Rough figures, taken from calculations and perturbed at random

approximate HSE06 predicts that a complex of a strontium atom occupying a hafnium site and a Cu_i interstitial in m-HfO2 (remark: the host may rearrange around Sr_Hf–Cu_i(-3)) has a binding energy for Sr_Hf(-2) + Cu_i(-1) → Sr_Hf–Cu_i(-3) of -0.15 eV. approximate HSE06 predicts that a complex of a V_Hf vacancy and a H_i interstitial in HfSiO4 (I41/amd) (remark: the host may rearrange around v_Hf–H_i(+2); the host may rearrange around v_Hf(+2)) has a binding energy with the Fermi level at the valence band's top of 0.61 eV.